Predictions of a model fitted to DFT for known or invented materials.

Formula & Space group & Case & Theory & Remark & Result \\
\hline
Ag2HgSiTe2S2 & Fmm2, #42 & - & ML-hybrid DFT (HSE06) & - & estimated E_gap 0.66 eV \\
AlP/CdxMg1−xSe (x = 0.375) interface on a (001) InP substrate & - & - & ML-HSE06+SOC & this method failed a lab check & valence-band edge of the first layer above that of the second layer 0.76 eV \\
InBH4 & F-43m & (110) surface & ML-DFT (r2SCAN) & - & γ_surf 0.04 J/m2 \\
La2Cu2O5 & Pbam & Eu on La's site & ML-r²SCAN with HSE06 band edges & further charges may be stable & (0/−) level relative to the valence band maximum 2.01 eV \\